According to ML-r2SCAN, the VH2/AlGaAs2 (110) interface has an interfacial energy per unit area (γ_int) of 1.21 J m⁻².

At the ML-HSE06 level, glassy silicon lanthanum oxynitride (Si0.74La0.26O1.68N0.126) (remark: a learned potential made the glass) shows a predicted electronic band gap taking tail states into account of 5.08 eV.

According to ML-r2SCAN, Pr8Ag3Ru3Au2 (C2) has a ħω_p of 2.17 eV.

According to ML-r2SCAN, a neutral vacant rhodium site (Va_Rh) in Ho8Rh5C12 (C2/m) (Rh-rich) has a formation enthalpy of 2.03 eV.